Rough figures, taken from calculations and perturbed at random

| Compound | Symmetry | System | Theory | Remark | Result |
|---|---|---|---|---|---|
| monoclinic HfO2 | P21/c | In_Hf-Ti_Hf pair | approximate HSE06 | - | binding energy (attraction positive) for In_Hf(-1) + Ti_Hf(0) → In_Hf–Ti_Hf(-1) 0.72 eV |
| cubic Sc2O3 | - | Al_Sc-Al_Sc complex | approximate HSE06 | - | neutral binding energy 0.01 eV |
| Hf0.5Zr0.5O2 in hafnia's polar orthorhombic form, with Hf and Zr in alternate (001) planes | - | Si on Hf's site next to a vacancy of Zr | approximate HSE06 | Si_Hf–v_Zr(0) can rearrange into a lower defect; the host may rearrange around Si_Hf–v_Zr(0); Si_Hf–v_Zr can rearrange into a lower defect; v_Zr(0) can rearrange into a lower defect; the host may rearrange around v_Zr(0); v_Zr can rearrange into a lower defect | binding energy (positive if they attract) (Si_Hf(0) + v_Zr(0) → Si_Hf–v_Zr(0)) 0.95 eV |
| zinc-blende GaAs | - | complex of an empty As lattice site and the N-on-As substitution at nearest-neighbour separation | approximate HSE06 | N_As–v_As can rearrange into a lower defect; v_As can rearrange into a lower defect | pair binding energy (N_As(0) + v_As(+3) → N_As–v_As(+3)) -0.15 eV |
| α-quartz SiO2 | - | F atom at an interstitial site in the -1 charge state | approximate r2SCAN | - | rate-limiting migration barrier (along [0 0 1]) 0.29 eV |
| C | Fd-3m | Zn_int in charge state +2, diamond-cubic | approximate HSE06 | - | hopping barrier for long-range diffusion (in all three dimensions) 1.4 eV |
| β-Ga2O3 | - | Sn substituting for Ga next to a missing Ga atom | approximate HSE06 | Sn_Ga–v_Ga(+2) can rearrange into a lower defect; the host may rearrange around Sn_Ga–v_Ga(+2); Sn_Ga–v_Ga can rearrange into a lower defect | transition level above valence band (+2/0) 1.43 eV |
| ZnO | P63mc | +1 state of Pd_i, wurtzite, unpaired electrons: 1 | approximate HSE06 | - | migration barrier (within the (0 0 1) plane) 0.33 eV |
| β-Si3N4 | - | C in place of one Si atom paired with a vacancy on the Si site | approximate HSE06 | the host may rearrange around C_Si–v_Si(-2); C_Si–v_Si(-4) may not be converged; C_Si–v_Si can rearrange into a lower defect | thermodynamic charge transition level (-2/-4) from the valence band 3.47 eV |
| cubic Y2O3 | Ia-3 | N occupying one O site with the Hf_Y substitutional defect as its nearest neighbour | approximate HSE06 | at or just beyond a band edge in HSE06 | transition level above valence band (-1/-2) 5.17 eV |
| hafnon, HfSiO4 | - | F on O's site next to Si on Hf's site | approximate HSE06 | F_O–Si_Hf(-5) can rearrange into a lower defect; some electrons of F_O–Si_Hf(-5) may be the host's own; F_O–Si_Hf(-5) may not be converged | transition level for -1/-5 relative to the VBM 6.79 eV |
| monoclinic ZrO2 | - | Ga on Zr's site next to Ta on Zr's site | approximate HSE06 | - | E(+1/0) − E_VBM 0.55 eV |
| 4H-SiC | - | nearest-neighbour pair of a single Ge atom replacing Si and the O_i defect | approximate HSE06 | - | +1/0 level relative to the VBM -0.02 eV |
| wurtzite GaN | P63mc | Cd_Ga substitutional defect and the Mn-on-Ga substitution side by side | approximate HSE06 | - | 0/-1 level below the conduction band minimum 1.65 eV |
| TiO2 | - | interstitial La atoms [+3], anatase | approximate r2SCAN | - | migration barrier (within the (0 0 1) plane) 1.43 eV |
| wurtzite AlN | - | magnesium substituting for aluminum next to a vacant nitrogen site | approximate HSE06 | - | pair binding energy (Mg_Al(-1) + v_N(-1) → Mg_Al–v_N(-2)) 0.48 eV |
| diamond cubic Si | Fd-3m | Sb on Si's site next to interstitial C | approximate HSE06 | - | energy gain upon Sb_Si(+1) + C_i(0) → Sb_Si–C_i(+1) 0.42 eV |
| θ-Al2O3 | - | C interstitial with charge -2 | approximate HSE06 | - | rate-limiting migration barrier (along [0 1 0]) 1.38 eV |
| crystalline InGaZnO4, with Ga and Zn ordered in rows | - | N substituting for O paired with W in place of one In atom | approximate HSE06 | - | thermodynamic +2/+1 level above the valence band 2.63 eV |
| AlAs | F-43m | mobile interstitial Br [+1], zinc-blende | approximate HSE06 | - | energy barrier for diffusion (excluding formation) (in all three dimensions) 1.11 eV |
| quartz-type GeO2 | - | Al_Ge-Si_Ge complex | approximate HSE06 | - | binding energy (positive if they attract) (between neutral defects) -0.41 eV |
| BN | F-43m | interstitially diffusing As carrying total charge +5, zinc-blende | approximate r2SCAN | In r2SCAN a form with the displaced host atom further from the guest, or the host further rearranged, lies up to 1.0 eV below the lowest compact form | hopping barrier for long-range diffusion (in all three dimensions) 7.07 eV |
| sinoite (Si2N2O) | - | B_Si-N_O complex | approximate HSE06 | - | CBM-referenced depth of ε(+2/+1) 5.71 eV |